Surrogate-model predictions

With ML-predicted r2SCAN+rVV10, we obtain for B2 PrMg(111)/L12 NbIr₃(100) an ideal work of separation of 4.13 J m⁻². With ML-predicted r2SCAN+rVV10, we obtain for hexagonal Ru(101̄1)/cubic ScPt(111) an ideal work of separation of 3.77 J m⁻². Calculations on Fm-3m ScSe(100) on Fm-3m TbAs(100) with ML-predicted r2SCAN+rVV10 yield an ideal work of separation of 0.78 J m⁻². Calculations on P42/mnm SnO2(101) on Pnma SnSe(100) with ML-predicted r2SCAN+rVV10 yield an ideal work of separation of 0.61 J m⁻². Calculations on rock-salt TbAs(100)/bcc V(110) with ML-predicted r2SCAN+rVV10 yield an ideal work of separation of 2.62 J m⁻². Calculations on C40 TaGe₂(0001)/rhombohedral Bi₃Se₄(0001) with ML-predicted r2SCAN+rVV10 yield an ideal work of separation of 1.34 J m⁻². With ML-predicted r2SCAN+rVV10, we obtain for trigonal HfS₂(0001)/hexagonal LaSeF(0001) an ideal work of separation of 0.25 J m⁻². Calculations on monoclinic CuAl(112̄)/orthorhombic SrN₆(011) with ML-predicted r2SCAN+rVV10 (remark: this method failed a lab check: work of separation) yield an ideal work of separation of 0.76 J m⁻². With ML-predicted r2SCAN+rVV10, we obtain for bcc Cr(110)/hexagonal CdSe(112̄0) (remark: this method failed a lab check: work of separation) an ideal work of separation of 1.79 J m⁻². Calculations on Li(110) on Mg-ended KMgF3(001) (cubic perovskite structure) with ML-predicted r2SCAN+rVV10 (remark: this method failed a lab check: a work of adhesion's change between two substrates) yield an ideal work of separation of 0.59 J m⁻². With ML-predicted r2SCAN+rVV10, we obtain for cubic CuI(110)/monoclinic As₂S₃(010) an ideal work of separation of 0.33 J m⁻². With ML-predicted r2SCAN+rVV10, we obtain for hexagonal MoC(101̄0)/hexagonal NbN(101̄0) an ideal work of separation of 3.31 J m⁻².